RbK3Au2Bi2 [Pm] by ML-r2SCAN+rVV10 → estimated band gap 1.1 eV
R-3m CuCrO₂(11-20)/Fm-3m SnTe(100) interface by ML-r2SCAN+rVV10 with HSE06 band edges → valence offset (film less substrate) -1.4 eV
Mg2GaSe3 [Cc], neutral Mg vacancy, Mg-rich by ML-r2SCAN+rVV10 → formation energy 2.8 eV
amorphous Si26Sb6Te57S11 by ML-HSE06 (remark: a learned potential made the glass) → estimated gap without tail states 1.8 eV